Machine-learning estimates, not calculations

Rh(001) on PtCoO2(11−20) (delafossite structure) by ML-estimated r²SCAN+rVV10 (remark: this method has passed no lab check, and failed one on pairs that react) → reversible work per unit area to separate the interface into two free surfaces 3 J m⁻²
Pm-3m CuAu3(111) on Fd-3m LiGa(111) by ML-estimated r²SCAN+rVV10 → work per unit area to separate the interface into two free surfaces 1.8 J m⁻²
Be(0001) on Bi2O3(010) (bismite structure) by ML-estimated r²SCAN+rVV10 (remark: this method failed a lab check: a work of adhesion's change between two substrates) → reversible work per unit area to separate the interface into two free surfaces 1.2 J m⁻²
CrB4(001) [Pnnm] on top of Lu(0001) [P63/mmc] by ML-estimated r²SCAN+rVV10 → work per unit area to separate the interface into two free surfaces 4.1 J m⁻²